| crystal | space group | theory | surface energy [J/m²] |
|---|---|---|---|
| ZrVB4(10-13) slab | P6/mmm | ML-r²SCAN | 2.81 |
| Li10Zn4Cd6Sb5P5(11-20) slab | R3m | ML-r²SCAN | 0.57 |
| Ba3Sn2Ge2Se(10-11) slab | P63mc | ML-r²SCAN | 0.51 |
| Zr3C2Bi2(10-13) slab | P-3m1 | ML-r²SCAN | 0.80 |